tetragonal Sc₃PdW₂ intermetallic (#123) by ML-r2SCAN meta-GGA → bare plasma frequency ωpl 4.4 eV
rhombohedral Co₃Al₂ intermetallic (#166), (0001) surface plane by ML-r2SCAN meta-GGA → surface formation energy 2.1 J/m²
cubic Ge1 Mg6 O8 (#225) by ML-r2SCAN meta-GGA → shear elastic modulus 112 GPa
monoclinic Ba7 Hf4 O17 (#15) by ML-r2SCAN+rVV10 → estimated energy band gap 3.5 eV
amorphous Si14S65Te21 by ML-HSE06 hybrid DFT (remark: a learned potential made the glass) → estimated gap without tail states 2.2 eV
amorphous Zr₀.₇₂Al₀.₂₄Ti₀.₀₄O₁.₈₈ by ML-r2SCAN+rVV10 (remark: a learned potential made the glass) → E-modulus 142 GPa
monoclinic Be4 N7 Si2 Ta1 (#12) by ML-r2SCANh → estimated energy band gap 2.8 eV
cubic magnesium nickel arsenide Mg₆Ni₁₆As₇ (#225) by ML-r2SCAN meta-GGA → shear elastic modulus 62 GPa
Ni₂CrO₂(BO₃) ludwigite by ML-HSE06 hybrid DFT → estimated energy band gap 4.4 eV
orthorhombic Al₅Pd₃ intermetallic (#65), point defect Va_Pd⁰, Pd-rich limit by ML-r2SCAN meta-GGA → formation energy E_f 2.0 eV
cubic S4 Se4 Sn1 V4 (#216) by ML-HSE06 hybrid DFT → estimated energy band gap 1.0 eV
crystalline MoRh/a-HfO₂ interface, interfacial oxygen 7 nm⁻² by ML-r2SCAN meta-GGA (remark: a learned potential made the glass; this method failed a lab check) → effective work function 5.2 eV
cubic LiMg₂Ga intermetallic (#225), (100) surface plane by ML-r2SCAN meta-GGA → surface formation energy 0.8 J/m²
trigonal strontium magnesium nitride SrMg₂N₂ (#164), point defect Li_Sr, under the most favorable growth conditions for the defect by ML-r2SCAN with HSE06 band edges (remark: further charges may be stable) → E_form (EF at midgap) 1.3 eV
tetragonal Y₄RuPt₃ intermetallic (#123) by ML-r2SCAN meta-GGA → shear elastic modulus 41 GPa
monoclinic Ba2 Ge1 S1 Se3 (#11) by ML-r2SCAN+rVV10 → CBM effective mass 0.7 m_0